ML estimates for known or invented materials (not first-principles results).

[ML-DFT (r2SCAN)] tetragonal Tm3AgGe2Pd6 (I4/m): intrinsic resistivity at 300 K = 34.6 μΩ-cm
[ML-DFT (r2SCAN)] tetragonal Y7CdGa16 (P4/mmm): intrinsic resistivity at 300 K = 27.8 μΩ-cm